# Values estimated by a neural network for real and hypothetical materials

With ML-DFT-r2SCAN, we obtain for La<sub>3</sub>YTh<sub>2</sub>Pd<sub>7</sub>Au (Cmmm) a plasma frequency along the direction where it is highest of 4.1 eV.
Calculations on a neutral iridium vacancy in IrGa<sub>2</sub> (Fddd) (Ir-rich) with ML-DFT-r2SCAN yield a change in total magnetic moment of 0.0 μB.
With ML-DFT-r2SCAN, we obtain for Cu2BiAl3 (P4/mmm) a wavelength of the reflectance dip of 527 nm.
With ML-DFT-r2SCAN, we obtain for Ti3Mn2Cu2Ag8 (P2/c) a modulus of elasticity of 99 GPa.
Calculations on Ba<sub>2</sub>CrGe<sub>2</sub>O<sub>7</sub> (P-42<sub>1</sub>m) with ML-r2SCAN+U and HSE06 yield a magnitude of the hydrostatic piezoelectric coefficient d<sub>h</sub> of 0.0 pC/N.
Calculations on Ca12Cd2Ir9 (I4mm) with ML-DFT-r2SCAN yield an upper limit of the phonon spectrum of 238 cm-1.
With ML-r2SCAN shifted to the HSE06 gap, we obtain for Li<sub>10</sub>N<sub>3</sub>Br (P-6m2) a birefringence Δn at 589 nm of 0.03.
Calculations on a Pd(001)/Bi<sub>2</sub>O<sub>3</sub>(010) stack with ML-r2SCAN+rVV10 (remark: this method failed a lab check) yield a Young contact angle θ<sub>Y</sub> of 118 degrees.
Calculations on CrReO<sub>4</sub> (C2/m) with ML-r2SCAN+U yield a phonon free energy at 200 K of 72 meV atom⁻¹.
With ML-r2SCAN+U shifted to the HSE06 gap, we obtain for Cs2NaUF6 (Fm-3m) an Abbe value of 32.
With ML-DFT-r2SCAN, we obtain for Lu4Zr4CuAgS16 (C2) an optical dielectric constant (imaginary part, 633 nm) of 2.
With ML-DFT-r2SCAN, we obtain for CaY8Th3Ag (P-42m) a plasma frequency along the direction where it is highest of 2.2 eV.
With ML-r2SCAN+U, we obtain for Ba<sub>2</sub>MnHfO<sub>6</sub> (110) (Fm-3m) a predicted E<sub>gap</sub> at the surface of 1.3 eV.
Calculations on rhombohedral barium hexafluorostannate (R$\bar{3}$m, #166) with ML-r2SCAN shifted to the HSE06 gap yield a real part of the complex refractive index at 589 nm of 1.5.
Calculations on Ca<sub>2</sub>LaPd (Amm2) with ML-DFT-r2SCAN yield a reflectance at a wavelength of 550 nm of 58 %.
With ML-DFT-r2SCAN, we obtain for Ca<sub>2</sub>PdGe (Amm2) an opaque-surface solar absorptance α<sub>sol</sub> of 49 %.